{"compound": "NbNi₄Au", "space_group": "F4̄3m", "method": "ML-DFT-PBEsol", "shear modulus [GPa]": 111}
{"compound": "Na₂Sr₄Cd₃As₆", "space_group": "Cmcm", "method": "ML-DFT (r2SCAN)", "B_0 [GPa]": 44.6}
{"compound": "HfTi2Rh", "space_group": "Cmcm", "method": "ML-DFT-PBEsol", "E_form [eV/atom]": -0.44}
{"compound": "Sc3Fe2Si3", "space_group": "Cmcm", "system": "(010) surface", "method": "ML-DFT (r2SCAN)", "DFT-r2SCAN NH₃ adsorption energy [eV]": -0.94}